| formula | symmetry | case | method | remark | result |
|---|---|---|---|---|---|
| non-crystalline Si0.57Ta0.23Sr0.2O1.393N0.348 | - | - | an ML model of a learned potential | - | density 4.25 g/cm³ |
| Hf4Te9 | R-3m | - | ML-r²SCAN | without LO-TO splitting | highest zone-center phonon 184 cm-1 |
| GdO24Sc15 | R-3 | (21-34)-oriented surface, from the bulk band edges | ML-r²SCAN | - | ionization potential 5.83 eV |
| Fe/amorphous HfO2 interface, interfacial oxygen 2 nm⁻² | - | - | ML-r²SCAN | a learned potential made the glass; this method failed a lab check | effective work function 4.42 eV |
| Ba2Cu3Gd4O7S4 | Cmmm | - | ML-r²SCAN | - | mean linear thermal expansion at 300 K 12.5 ppm/K |
| As2CaHfO8 | P-3 | - | ML-r²SCAN | - | bulk modulus 33.4 GPa |
| PtAs2 | P21/c | - | ML-r²SCAN | without LO-TO splitting | highest zone-center phonon 282 cm-1 |
| Ba3O6Sc2 | I4/mmm | - | ML-r²SCAN | - | electronic permittivity by r2SCAN 4.09 |